Approximate values from a learned model for real and hypothetical materials (not calculations):

We ran ML-r2SCAN on AuSi2BO6 (C2) and found that its estimated band gap is 2.73 eV.
When Cd1 Cu2 Mg1 Na2 Te4 (Pm, #6) is calculated with ML-r2SCAN, the estimated band gap is 1.04 eV.
We ran ML-r2SCAN on ZrRh3Au2 (R3m) and found that its estimated band gap is 0.00 eV.
When Co2 Ga4 S10 Sn1 Ta1 (Pmmn, #59) is calculated with ML-r2SCAN, the estimated band gap is 0.06 eV.